Neural-network predictions for possibly hypothetical materials (not simulated directly):

When non-crystalline Hf23.6Ti3.6Ta3.3Si2.3O67.2 is calculated with ML-r²SCAN (remark: a learned potential made the glass), the static relative permittivity εr is 18.

We ran ML-r2SCAN+rVV10 with HSE06 band edges on monolayer MoSSe (S side down) on Ir(100) (remark: this method failed a lab check) and found that its n-type barrier height is 0.8 eV.

When HoS2 (C2/c, monoclinic) is calculated with ML-r²SCAN, the κL (avg., isotopically pure, 300 K, r2SCAN-BTE) is 5 W m-1 K-1.

We ran ML-r2SCAN+U on Fe3U3O9(UO3) (P21/c) and found that its electron effective mass is 15 m0.

When Co3La4O10 (P2_1/c, monoclinic) is calculated with ML-r²SCAN, the estimated bandgap energy is 0.0 eV.

We ran ML-r2SCAN with HSE06 band edges on the Si vacancy (VSi) in Cr2WSi6 (C222, orthorhombic) (in the growth limit that most favours this defect) (remark: further charges may be stable) and found that its formation energy for EF in the middle of the band gap is 0.7 eV.

When amorphous Hf55Sn45 oxide is calculated with ML-r²SCAN (remark: a learned potential made the glass), the static relative permittivity εr is 17.

When GaN covered by amorphous Ba0.7Ti0.3O0.95N0.24 is calculated with ML-r2SCAN with hybrid band edges (remark: a learned potential made the glass; this method failed a lab check), the Ec(Ba0.7Ti0.3O0.95N0.24) - Ec(GaN) is 1.0 eV.

When the (107) surface of Sr2CuWO6 (I4/mmm) (from the bulk band edges) is calculated with ML-r²SCAN, the IP is 5.9 eV.

When In2Ca2O5 (Pna2_1, orthorhombic) is calculated with ML-r2SCAN and HSE06, the low-frequency dielectric constant is 13.

When Cs2GeS3 (C2/m, monoclinic) is calculated with ML-r2SCAN+rVV10, the valence-band hole effective mass is 4 m0.

We ran ML-r2SCAN+rVV10 with HSE06 band edges on P42/mnm MgSb2O6(100) on F-43m BN(110) and found that its Ev(MgSb2O6) - Ev(BN) is -1.7 eV.